Estimates, from a fitted model

Columns: ML-estimated fundamental band gap [electronvolts]; ML-estimated Debye temperature θ_D [K]; ML-estimated ion-clamped dielectric constant
RbCa2BI2O3 [R32, no. 155] is 5.67, 202, 2.8
Ag2Ge0.8Si0.2O3 is 2.10, 236, 4.1
Sm3FeO6 is 2.83, 412, 4.2
Dy2Pt2O7 is 2.02, 403, 6.0
NaGdS3 is 2.20, 245, 5.4
Cs3SI is 3.58, 117, 3.5
Nd2HfO5 is 4.81, 388, 4.1
RhS3.88Se0.12Au is 1.00, 250, 12